ML estimates for real and hypothetical materials (not simulated directly)

| Formula | Functional | Remark | Result |
|---|---|---|---|
| a-Nb0.9La0.1O2.4/4H-SiC insulator-semiconductor interface | ML-r²SCAN with hybrid band edges | a learned potential made the glass; this method failed a lab check | electron barrier -0.16 eV |
| Cr-doped Ni at 700 K | ML-DFT-r2SCAN | - | free energy of segregation to grain boundaries -0.18 eV |